A fitted model's guesses for known or invented materials:

hafnium oxide (001) (baddeleyite type)–thallium(0001) interface / ML-r2SCAN+rVV10 with HSE06 band edges / n-type Schottky barrier height 1.4 eV
orthorhombic perovskite-type sodium tantalate (010)–hafnium(0001) interface / ML-r2SCAN+rVV10 with HSE06 band edges / n-type Schottky barrier height 0.0 eV
La(111) on LiAlO2(100) (γ-LiAlO2 structure) / ML-r2SCAN+rVV10 with HSE06 band edges / n-type Schottky barrier height 1.3 eV
Al(001) on Sr-ended SrHfO3(101) (orthorhombic perovskite structure) / ML-r2SCAN+rVV10 with HSE06 band edges / n-type Schottky barrier height 1.5 eV